Machine-learning estimates, not calculations

film of fcc aluminum(100) on β-KBiS2(11-20); ML-predicted r²SCAN+rVV10 (remark: this method failed a lab check: work of separation); ideal work of separation: 0.7 J/m2
P63/mcm Sc5Si3(10-10) on Fm-3m NaCl(110); ML-predicted r²SCAN+rVV10 (remark: this method failed a lab check: work of separation); ideal work of separation: 0.8 J/m2
film of cubic HoTl(110) on tetragonal Sr2ZnN2(001); ML-predicted r²SCAN+rVV10 (remark: this method failed a lab check: work of separation); ideal work of separation: 1.24 J/m2
film of cubic ScPt3(111) on tetragonal VNi3(112); ML-predicted r²SCAN+rVV10; ideal work of separation: 4.35 J/m2
Pm-3m Ni3Si(100) on C2/m Gd3BiO3(20-1); ML-predicted r²SCAN+rVV10 (remark: this method failed a lab check: work of separation); ideal work of separation: 2.85 J/m2
diniobium carbide (01−11)–strontium(001) interface; ML-predicted r²SCAN+rVV10 (remark: this method has passed no lab check, and failed one on pairs that react); ideal work of separation: 1.64 J/m2
film of orthorhombic lanthanum indate (001) on cubic platinum diphosphide (110); ML-predicted r²SCAN+rVV10; ideal work of separation: 1.63 J/m2
R-3m Bi(0001) on P-6m2 WC(11-20); ML-predicted r²SCAN+rVV10; ideal work of separation: 1.64 J/m2
film of hexagonal Pd2Ge(11-21) on hexagonal titanium(0001); ML-predicted r²SCAN+rVV10; ideal work of separation: 4.07 J/m2
Mo-terminated dimolybdenum boride (001)–cobalt(0001) interface; ML-predicted r²SCAN+rVV10 (remark: this method has passed no lab check, and failed one on pairs that react); ideal work of separation: 4.96 J/m2
Pm-3m HfIr3(100) on P-43m Cu3TaS4(100); ML-predicted r²SCAN+rVV10 (remark: this method failed a lab check: work of separation); ideal work of separation: 1.96 J/m2
film of cubic SrHg(100) on pyrite-type palladium diarsenide (110); ML-predicted r²SCAN+rVV10; ideal work of separation: 2.07 J/m2
film of orthorhombic chromium monoboride (021) on rhombohedral barium hexafluorogermanate (01-12); ML-predicted r²SCAN+rVV10 (remark: this method failed a lab check: work of separation); ideal work of separation: 1.34 J/m2
film of rutile ruthenium dioxide (110) on tetragonal Ti5Te4(100); ML-predicted r²SCAN+rVV10; ideal work of separation: 1.03 J/m2
film of tetragonal niobium tetratelluride (100) on monoclinic Pt5Se4(001); ML-predicted r²SCAN+rVV10; ideal work of separation: 0.73 J/m2
film of rock-salt terbium nitride (100) on tetragonal lithium hydroxide (001); ML-predicted r²SCAN+rVV10; ideal work of separation: 1.5 J/m2
film of rock-salt neodymium antimonide (100) on A15 trichromium silicide (100); ML-predicted r²SCAN+rVV10; ideal work of separation: 2.73 J/m2
film of cubic trimolybdenum silicide (110) on cubic YZn(110); ML-predicted r²SCAN+rVV10; ideal work of separation: 3.65 J/m2
film of hexagonal praseodymium(0001) on cubic gallium arsenide (110); ML-predicted r²SCAN+rVV10 (remark: this method failed a lab check: work of separation); ideal work of separation: 2.08 J/m2
Pm-3m VIr3(110) on P63/mmc K3Sb(0001); ML-predicted r²SCAN+rVV10 (remark: this method failed a lab check: work of separation); ideal work of separation: 1.56 J/m2
film of tetragonal zirconium dihydride (101) on rhombohedral Zr3O(11-23); ML-predicted r²SCAN+rVV10; ideal work of separation: 2.35 J/m2
I4/mmm MoSi2(110) on I4/mmm La2O2Te(103); ML-predicted r²SCAN+rVV10 (remark: this method failed a lab check: work of separation); ideal work of separation: 1.35 J/m2
film of L12 VIr3(100) on orthorhombic bismuth metasilicate (100); ML-predicted r²SCAN+rVV10 (remark: this method failed a lab check: work of separation); ideal work of separation: 3.68 J/m2
film of orthorhombic FeAl3Si2(110) on hexagonal chromium aluminum carbide (0001); ML-predicted r²SCAN+rVV10; ideal work of separation: 4.29 J/m2
film of cubic tantalum nitride (100) on rhombohedral germanium telluride (11-20); ML-predicted r²SCAN+rVV10 (remark: this method failed a lab check: work of separation); ideal work of separation: 1.17 J/m2
film of tetragonal ditantalum boride (101) on orthorhombic BaAg2(011); ML-predicted r²SCAN+rVV10; ideal work of separation: 1.96 J/m2
film of orthorhombic ScAlN2(010) [wurtzite (10-10)] on rhombohedral CaPdF6(01-12); ML-predicted r²SCAN+rVV10; ideal work of separation: 2.5 J/m2
Fm-3m Co2MnSn(100) on Im-3m Na(111); ML-predicted r²SCAN+rVV10; ideal work of separation: 1.6 J/m2
film of cubic Ba3SnO(100) on rhombohedral SmSI(0001); ML-predicted r²SCAN+rVV10 (remark: this method failed a lab check: work of separation); ideal work of separation: 0.87 J/m2
film of CsCl-type NdHg(110) on tetragonal TaMoN(001); ML-predicted r²SCAN+rVV10; ideal work of separation: 1.69 J/m2
Cmcm TlI(010) on Pna21 MgGeN2(100); ML-predicted r²SCAN+rVV10; ideal work of separation: 0.83 J/m2
film of MoSi2-type TaNi2(001) on cubic trimolybdenum silicide (100); ML-predicted r²SCAN+rVV10; ideal work of separation: 4.91 J/m2